Estimates for ideal, clean interfaces

Q: What does surrogate r2SCAN+rVV10 give for a film of NdZn(100) [Pm3̄m] on CdTe(110) [F4̄3m] (remark: this method failed a lab check: work of separation)?
A: The interfacial work of separation is 1.5 J/m².

Q: What does surrogate r2SCAN+rVV10 give for a film of RbNdO₂(0001) [R3̄m] on GaSe(0001) [P6̄m2]?
A: The interfacial work of separation is 0.3 J/m².

Task: estimate the surrogate r2SCAN+rVV10 result for a film of NbN(101̄1) [P6̄m2] on C(111) [Fd3̄m] (remark: this method failed a lab check: work of separation).
Answer: interfacial work of separation 5.3 J/m²

Q: What does surrogate r2SCAN+rVV10 give for a film of HoS(100) [Fm3̄m] on InP(100) [F4̄3m] (remark: this method failed a lab check: work of separation)?
A: The interfacial work of separation is 1.1 J/m².

Q: What does surrogate r2SCAN+rVV10 give for a film of Pd(100) [Fm3̄m] on Ir₂Si(100) [Pnma]?
A: The interfacial work of separation is 3.9 J/m².

Task: estimate the surrogate r2SCAN+rVV10 result for a film of W(111) [Im3̄m] on FePd(101) [P4/mmm].
Answer: interfacial work of separation 4 J/m²

Task: estimate the surrogate r2SCAN+rVV10 result for Pm-3m ScPd3(110) on P63/mmc Sr(10-11).
Answer: interfacial work of separation 2.7 J/m²

Q: What does surrogate r2SCAN+rVV10 give for a film of Nb₂Se(001) [C2/m] on La₂O₂Se(0001) [P3̄m1] (remark: this method failed a lab check: work of separation)?
A: The interfacial work of separation is 1 J/m².

Q: What does surrogate r2SCAN+rVV10 give for Pnma BaH2(001) on I41/amd HfSiO4(100)?
A: The interfacial work of separation is 0.8 J/m².

Task: estimate the surrogate r2SCAN+rVV10 result for a film of AgAlTe₂(101) [I4̄2d] on PbTe(110) [Fm3̄m].
Answer: interfacial work of separation 0.5 J/m²

Q: What does surrogate r2SCAN+rVV10 give for a film of CaHCl(001) [P4/nmm] on La₄Ti₃O₁₂(101̄4) [R3̄]?
A: The interfacial work of separation is 0.6 J/m².

Q: What does surrogate r2SCAN+rVV10 give for P6/mmm YCu5(10-10) on Pm-3m TiRe(100)?
A: The interfacial work of separation is 4 J/m².

Task: estimate the surrogate r2SCAN+rVV10 result for I41md TaAs(101) on P6/mmm TiB2(10-11).
Answer: interfacial work of separation 2.7 J/m²

Q: What does surrogate r2SCAN+rVV10 give for Pnma SrRuO3(010) on Pm-3m ScAl3(100)?
A: The interfacial work of separation is 5 J/m².

Task: estimate the surrogate r2SCAN+rVV10 result for a film of NiSi₃P₄(100) [I4̄2m] on HfO₂(100) [Pca2₁].
Answer: interfacial work of separation 0.7 J/m²

Task: estimate the surrogate r2SCAN+rVV10 result for a film of TiAl₃(001) [I4/mmm] on La₂Si₂O₇(011) [P2₁/c] (remark: this method failed a lab check: work of separation).
Answer: interfacial work of separation 1.3 J/m²

Q: What does surrogate r2SCAN+rVV10 give for a film of NiAl(110) [Pm3̄m] on Pt₂Si(101) [I4/mmm]?
A: The interfacial work of separation is 2.8 J/m².

Q: What does surrogate r2SCAN+rVV10 give for a film of CoB(001) [Pnma] on NiSi₃P₄(102) [I4̄2m] (remark: this method failed a lab check: work of separation)?
A: The interfacial work of separation is 3.1 J/m².

Task: estimate the surrogate r2SCAN+rVV10 result for a film of PbTe(100) [Fm3̄m] on PtS(101) [P4₂/mmc].
Answer: interfacial work of separation 0.9 J/m²

Q: What does surrogate r2SCAN+rVV10 give for a film of Mo(111) [Im3̄m] on CuGaS₂(110) [I4̄2d] (remark: this method failed a lab check: work of separation)?
A: The interfacial work of separation is 2.6 J/m².

Task: estimate the surrogate r2SCAN+rVV10 result for Cmcm ZrGe2(010) on Im-3m K(111).
Answer: interfacial work of separation 1.2 J/m²

Q: What does surrogate r2SCAN+rVV10 give for the MoO₂(100) (tugarinovite structure)–Ce(111) interface (remark: this method has passed no lab check, and failed one on pairs that react)?
A: The interfacial work of separation is 2.9 J/m².

Q: What does surrogate r2SCAN+rVV10 give for a film of Ni₃Ge(100) [Pm3̄m] on LaOCl(001) [P4/nmm] (remark: this method failed a lab check: work of separation)?
A: The interfacial work of separation is 0.9 J/m².

Task: estimate the surrogate r2SCAN+rVV10 result for a film of RbCaF₃(110) [Pm3̄m] on CaZrO₃(100) [Pnma].
Answer: interfacial work of separation 1.2 J/m²